A fitted model's guesses for materials that may not exist

According to ML-r2SCAN+rVV10 and r2SCAN, PdAl2S4 in I-4 has a largest thin-film piezoelectric coefficient e31,f of 0.335 C m⁻².
At the ML-r2SCAN+rVV10 shifted to the HSE06 gap level, N3 Sr3 Tl1 in Pnma, orthorhombic shows an optical absorption edge at 1 μm⁻¹ (direct transitions only) of 1.48 eV.
According to ML-r2SCAN+rVV10, MnCl2 in P-3m1 has a magnetic energy difference ΔE = E_other − EFM (lowest-energy other order) of -4 meV per magnetic atom.
According to ML-HSE06, Mg1 O5 Zn4 in Cm, monoclinic has a magnetization M of 0.000 μB/atom.
According to ML-r2SCAN, Ge1 Ir2 Mn1 in P63mc, hexagonal has a Re εr at 633 nm wavelength of 6.4.
According to ML-r2SCAN, Bi2 Pt1 S4 in Pnma, orthorhombic has a r2SCAN band gap without spin-orbit coupling of 0.60 eV.
According to ML-r2SCAN, ScZr5Al3 in Immm has a volume-normalized absorption cross section of a small nanosphere in water (400–700 nm) of 13.7 μm²/μm³.
At the ML-r2SCAN level, Cd1 Li1 Sb1 in P63/mmc, hexagonal shows a F_vib(1000 K) of -483 meV per atom.
At the ML-r2SCAN level, Cu5 Rh1 Tl1 in P4/mmm, tetragonal shows a spin-orbit-corrected formation energy per atom of 0.11 eV/atom.
At the ML-r2SCAN level, Ga2 Tb3 Te12 Y3 in Pm, monoclinic shows an elastic stiffness constant C44 of 19.0 GPa.
At the ML-r2SCAN+U+rVV10 shifted to the HSE06 gap level, Br16 K3 Mo2 Se1 Ti3 in P63/m, hexagonal shows a Δn (long-wavelength limit) of 0.076.
At the ML-HSE06 level, Ac3 Bi3 Mg3 Rb6 S14 Se1 in P2/m, monoclinic shows a predicted direct band gap of 2.67 eV.